crystal, theory, remark, result
amorphous Ga33As6Te41Se20, ML-r2SCAN+D3, a learned potential made the glass, estimated gap without tail states 1.4 eV
a-Ge23Si20S57 (at.%), ML-r2SCAN+D3, a learned potential made the glass, estimated gap without tail states 2.2 eV
a-Si8As29Se63 (at.%), ML-HSE06, a learned potential made the glass, estimated gap without tail states 2.4 eV
a-Si0.94Al0.06O1.199N0.514, ML-r2SCAN, a learned potential made the glass, estimated gap with tail states 3.9 eV
amorphous Si15Ge16Sb8As56Se5, ML-HSE06, a learned potential made the glass, estimated gap without tail states 1.6 eV
a-(GeO2)0.81(MgO)0.19, ML-HSE06, a learned potential made the glass, estimated gap with tail states 4.5 eV
a-Si0.9Al0.1O1.752N0.132, ML-HSE06, a learned potential made the glass, estimated gap with tail states 5.5 eV
amorphous Si51Mg29Y16C4 oxynitride with 6% N, ML-r2SCAN, a learned potential made the glass, estimated gap with tail states 4.0 eV
a-(SiO2)0.84(ZnO)0.16, ML-HSE06, a learned potential made the glass, estimated gap with tail states 5.5 eV
a-Ga9Ge29Te62 (at.%), ML-HSE06, a learned potential made the glass, estimated gap without tail states 1.3 eV
a-Si16Sb12Te34Se38 (at.%), ML-r2SCAN+D3, a learned potential made the glass, estimated gap without tail states 1.4 eV
a-Si0.8Sc0.14Y0.06O1.453N0.298, ML-r2SCAN, a learned potential made the glass, estimated gap with tail states 3.6 eV
amorphous Si37La33Al30 oxide, ML-HSE06, a learned potential made the glass, estimated gap with tail states 5.6 eV
a-Ga6Ge45Te49 (at.%), ML-HSE06, a learned potential made the glass, estimated gap without tail states 1.3 eV
a-Ga7Ge13Sb48Se32 (at.%), ML-r2SCAN+D3, a learned potential made the glass, estimated gap without tail states 1.1 eV
a-Si13As29Sb11Te43Se4 (at.%), ML-r2SCAN+D3, a learned potential made the glass, estimated gap without tail states 1.2 eV
a-(Al2O3)0.71(Sc2O3)0.29, ML-r2SCAN, a learned potential made the glass, estimated gap with tail states 4.2 eV
amorphous As29Se47S24, ML-HSE06, a learned potential made the glass, estimated gap without tail states 2.3 eV
amorphous S96Al4 oxide, ML-HSE06, a learned potential made the glass, estimated gap with tail states 5.3 eV
a-(SiO2)0.667(La2O3)0.17(TiO2)0.164, ML-r2SCAN, a learned potential made the glass, estimated gap with tail states 3.5 eV
a-(Al2O3)0.227(SiO2)0.405(SrO)0.368, ML-r2SCAN, a learned potential made the glass, estimated gap with tail states 4.2 eV
amorphous Si83Al8Ta9 oxide, ML-r2SCAN, a learned potential made the glass, estimated gap with tail states 4.2 eV
amorphous Al26As4S70, ML-HSE06, a learned potential made the glass, estimated gap without tail states 2.9 eV
a-(SiO2)0.611(Y2O3)0.264(Al2O3)0.125, ML-HSE06, a learned potential made the glass, estimated gap with tail states 5.7 eV